* Ba4CuCl4 (C2/m): ML-r2SCAN+rVV10 reflectivity at 450 nm 12.4 %
* Cu₂MgEr₂ (P4/mbm, no. 127): ML-r2SCAN reflectivity at 450 nm 50.7 %
* CaMn3Si2 (P2221): ML-r2SCAN reflectivity at 450 nm 45.2 %
* Ge₄Ag₃Zn (P4/mmm, no. 123): ML-r2SCAN reflectivity at 450 nm 69.7 %
* InRhNiZr (F-43m, no. 216): ML-r2SCAN reflectivity at 450 nm 47.5 %
* Bi₈CTe₄S₃ (P4₂/mmc, no. 131): ML-r2SCAN reflectivity at 450 nm 64.3 %
* GaAl₄Au₃Hf₂ (P-4m2, no. 115): ML-r2SCAN reflectivity at 450 nm 52.9 %
* Ir₂TiHfCo (I-4m2, no. 119): ML-r2SCAN reflectivity at 450 nm 51.2 %